Estimated by a model fitted to DFT

| Crystal | Theory | Remark | Result |
|---|---|---|---|
| cubic Ir2P(110) on cubic Cu(100) | estimated r2SCAN+rVV10 | - | interface separation energy 3.3 J/m^2 |
| tetragonal Nb4O5(100) on cubic Co2MnAl(110) | estimated r2SCAN+rVV10 | - | interface separation energy 3.4 J/m^2 |
| P4/mmm Ba2Nb5O9(001) on Pm-3m FeNi3(110) | estimated r2SCAN+rVV10 | - | interface separation energy 2.2 J/m^2 |
| Sn-terminated CaSnO3(010) (orthorhombic perovskite type)–K(110) interface | estimated r2SCAN+rVV10 | this method failed a lab check: a work of adhesion's change between two substrates | work of interfacial separation per unit area 1.3 J/m^2 |
| P4/mmm MnPd(001) on Pm-3m ScRh3(110) | estimated r2SCAN+rVV10 | - | interface separation energy 4.7 J/m^2 |
| orthorhombic SrZnO2(001) on cubic GaN(111)A | estimated r2SCAN+rVV10 | - | interface separation energy 2.7 J/m^2 |
| NiSi(111) (MnP type)–Pt3Sn(111) interface | estimated r2SCAN+rVV10 | this method has passed no lab check, and failed one on pairs that react | work of interfacial separation per unit area 3.1 J/m^2 |
| Pm-3m Pd3Sn(100) on R-3c LaCuO3(01-12) | estimated r2SCAN+rVV10 | - | interface separation energy 2.8 J/m^2 |
| cubic SrTl(111) on cubic PrMg(111) | estimated r2SCAN+rVV10 | - | interface separation energy 2 J/m^2 |
| hexagonal Ti2AlC(0001) on tetragonal Mo3B2(100) | estimated r2SCAN+rVV10 | - | interface separation energy 4.9 J/m^2 |
| cubic TbAs(100) on cubic Li2AgSb(100) | estimated r2SCAN+rVV10 | this method failed a lab check: work of separation | interface separation energy 0.9 J/m^2 |
| hexagonal Ru7B3(0001) on cubic Au(111) | estimated r2SCAN+rVV10 | - | interface separation energy 3.2 J/m^2 |